At the ML-r²SCAN+U shifted to the HSE06 gap level, Cs4Y2NpSe10 (Ama2) shows a V_d of 7.1.

At the ML-r²SCAN+rVV10 shifted to the HSE06 gap level, C8H10FAsO4 (C2) shows a V_d of 38.7.

At the ML-r²SCAN shifted to the HSE06 gap level, CeCsO5V (C2/c) shows a V_d of 21.7.

At the ML-r²SCAN+rVV10 shifted to the HSE06 gap level, GeI4Mg (C2/m) shows a V_d of 9.7.

At the ML-r²SCAN shifted to the HSE06 gap level, Ba3MgO4 (Pmn21) shows a V_d of 28.5.

According to ML-r²SCAN shifted to the HSE06 gap, AgAlO8Si3 (P-1) has a V_d of 73.

According to ML-r²SCAN shifted to the HSE06 gap, O4Se6Si5 (I-4) has a V_d of 20.2.

At the ML-r²SCAN shifted to the HSE06 gap level, Li3VOS3 (Pnma) shows a V_d of 7.3.

According to ML-r²SCAN shifted to the HSE06 gap + SOC, InP3Pb2S11 (P2_1/c) has a V_d of 9.4.

According to ML-r²SCAN shifted to the HSE06 gap, CsWAsO6 (Ima2) has a V_d of 23.8.

At the ML-r²SCAN shifted to the HSE06 gap level, F2OSeSm2 (P6_3/m) shows a V_d of 21.7.

At the ML-r²SCAN shifted to the HSE06 gap level, H2Mg3NaO12V3 (C2/c) shows a V_d of 29.0.

At the ML-r²SCAN shifted to the HSE06 gap level, Ba2O3Pb (P-1) shows a V_d of 17.8.

According to ML-r²SCAN shifted to the HSE06 gap, H4K2Mg (I4_1/acd) has a V_d of 23.4.

According to ML-r²SCAN shifted to the HSE06 gap, Nd4Cu3MoO12 (P21/m) has a V_d of 14.4.

According to ML-r²SCAN shifted to the HSE06 gap + SOC, Ca4LaS(PS4)3 (P21/m) has a V_d of 16.8.